Surrogate-model predictions for materials that may not exist (not calculations):

ML-DFT (r2SCAN) run on AuAl3Ca2Ge4 (P-4m2) finished: ħω_p (max) = 6.06 eV
ML-DFT (r2SCAN) run on CuBa4Ge3 (Cm) finished: ħω_p (max) = 2.17 eV
ML-DFT (r2SCAN) run on Pb12Ag13In4La2 (P-1) finished: ħω_p (max) = 4.03 eV
ML-DFT (r2SCAN) run on V4NbB6 (Cmmm) finished: ħω_p (max) = 4.53 eV
ML-DFT (r2SCAN) run on NbVCRh (P6_3mc) finished: ħω_p (max) = 4.27 eV
ML-DFT (r2SCAN) run on In3CuRu2La3 (P-62m) finished: ħω_p (max) = 3.90 eV
ML-r2SCAN+rVV10 run on Ce2RbSe6 (Immm) finished: ħω_p (max) = 2.38 eV
ML-DFT (r2SCAN) run on Zn5Pd5Sb (P3m1) finished: ħω_p (max) = 5.33 eV